Crystal	Symmetry	Theory	Electron effective mass [m0]
CuFeGaRhO₅	Cmc2₁, no. 36	ML-r2SCAN+U	8.7
Y₂MnSnSe₅	Cmc2₁, no. 36	ML-r2SCAN+rVV10	0.70